Estimated by a model fitted to DFT

crystal	theory	remark	ideal work of separation [J/m^2]
Sc(0001) on MoN(10−10) (δ-MoN structure)	ML-predicted r2SCAN+rVV10	this method has passed no lab check, and failed one on pairs that react	3.83
P63/mmc NbSe2(0001) on Fd-3m HfW2(111)	ML-predicted r2SCAN+rVV10	-	2.84
Ba(110) on CaMoO4(112) (scheelite structure)	ML-predicted r2SCAN+rVV10	this method failed a lab check: a work of adhesion's change between two substrates	1.29
Co(0001) on VB(101) (CrB structure)	ML-predicted r2SCAN+rVV10	this method has passed no lab check, and failed one on pairs that react	4.25
PtTe (0001) (R-3m) on top of Nb21S8 (110) (I4/m)	ML-predicted r2SCAN+rVV10	-	2.35
HfH2 (112) (I4/mmm) on top of Ag2BaSnS4 (001) (I222)	ML-predicted r2SCAN+rVV10	this method failed a lab check: work of separation	1.59
Sb(0001) on RhSi(001) (FeSi structure)	ML-predicted r2SCAN+rVV10	this method has passed no lab check, and failed one on pairs that react	1.19
NdGa2 (10-12) (P6/mmm) on top of Mo2N (001) (I41/amd)	ML-predicted r2SCAN+rVV10	-	2.72
LiAlSi (110) (F-43m) on top of Sr3BiN (110) (Pm-3m)	ML-predicted r2SCAN+rVV10	-	0.76
ScSb (100) (Fm-3m) on top of ThTe (110) (Pm-3m)	ML-predicted r2SCAN+rVV10	-	1.14
RhSi (100) (P213) on top of CdZnTe2 (100) (P-4m2) [zincblende (110)]	ML-predicted r2SCAN+rVV10	this method failed a lab check: work of separation	0.89
Sc (0001)/baddeleyite-type HfO2 (001) stack	ML-predicted r2SCAN+rVV10	this method failed a lab check: a work of adhesion's change between two substrates	2.53
Ir (001)/LiYF4 (101) stack	ML-predicted r2SCAN+rVV10	this method failed a lab check: a work of adhesion's change between two substrates	0.61
ScVO4 (101) (I41/amd) on top of MnF2 (100) (P42/mnm)	ML-predicted r2SCAN+rVV10	-	0.76
KF (100) (Fm-3m) on top of LiRhO2 (10-14) (R-3m)	ML-predicted r2SCAN+rVV10	-	0.58
MoN (10-10) (P63mc) on top of Cs2Se3 (010) (Cmc21)	ML-predicted r2SCAN+rVV10	this method failed a lab check: work of separation	0.92